Estimates, from a fitted model

Columns: ML-estimated bandgap [eV]; ML-estimated incompressibility [gigapascals]; ML-estimated Debye temperature θ_D [K]; ML-estimated linear thermal expansivity [ppm/K]
InBi3SeO9, 3.00 71 260 11.1
Cd0.27Mn0.73Te, 2.13 36.0 160 4.4
Ga2TmClO4, 4.74 111 400 9.2
W0.9Nb0.1Se2, 1.39 50 220 8.6
BiLiSe2, 0.21 40.4 200 21.8
Na2Zn3S0.04Se3.96, 2.81 37.3 230 19.6
Ga2Cu2SiSe6, 2.02 57 250 10.0
Y3K3B2S13, 2.97 33.7 260 19.4
Ge2Sb2Se5, 0.92 44.3 210 16.0
Al2MgSe4, 3.46 44.3 270 10.4
Sr4SbAsO, 1.41 47.9 260 15.7
PdCd2Cs2Br6Cl4, 2.11 13.7 130 30.5
Cu2SnGePbS5, 1.53 51 250 10.5
ZnK2Ge3Se8, 2.31 20.7 180 19.6
Ba1.92Ca0.08ZnSb2, 0.67 35.8 190 15.8
InCs3As2, 1.11 15.3 120 27.4
Lu2Ca3O6, 5.63 114 420 11.2
Lu0.73Pr0.27VO4, 3.51 130 400 4.3
Cd0.93Mg0.07Te, 1.66 41.1 160 5.2
Y2C3N6, 4.11 88 430 8.4
In0.96Au0.04N, 1.26 137 370 5.4
K2Bi2Ti3O10, 3.24 87 390 9.8
Ba0.3Sr2.7BiN, 0.85 47.9 240 14.3
rhombohedral OTaN2 [No. 166], 1.81 196 400 4.6
Cu2GeSe0.85S2.15, 1.48 75 300 9.9
SnSmRbS4, 2.54 25.9 200 16.3
MgGeP2, 2.08 71 400 4.3
K2Ca3O8, 4.33 61 410 20.0
rhombohedral Ca0.8Cd0.2CO3 [No. 167], 5.68 80 440 14.8
BSbTe4, 0.57 24.1 150 16.9
Yb0.7Sr0.3HI, 2.14 28.7 180 22.8
BeBaB2O5, 6.46 76 410 12.9